Approximate values from a learned model for possibly hypothetical materials:

Within an ML model of a dielectric-dependent hybrid + spin-orbit coupling, the junction between LaAlxSc1−xO3 (x = 0.25) and PbSnxTi1−xO3 (x = 0.75) grown on YInO3(001) (remark: this method failed a lab check) is found to have a VBO (LaAl0.25Sc0.75O3 − PbSn0.75Ti0.25O3) of -0.67 eV.